Surrogate-model predictions

{"formula": "rhombohedral LaAlO3", "sg": "R-3c", "case": "Si_La-Sr_La pair", "xc": "ML-estimated HSE06", "stabilization energy of the pair in Si_La(+2) + Sr_La(0) → Si_La–Sr_La(+2) [eV]": 0.44}